compound & symmetry & system & functional & frequency below which heat is carried (50%) [cm-1] \\
\hline
Mn$_{2}$SiGe$_{4}$O$_{12}$ & I$\bar{4}$2m & at a temperature of 300 K & ML-r2SCAN+U & 65.1 \\
AlCo2ScSe5 & Cmc2_1, no. 36 & calculated at 300 K & ML-r2SCAN+rVV10 & 38.7 \\
Ge$_{3}$O$_{4}$ & P4$_{2}$/mbc & at a temperature of 300 K & ML-r2SCAN & 51.1 \\
Co2PRhS4F2 & P4/nmm & at 300 K & ML-r2SCAN+rVV10 & 67.5 \\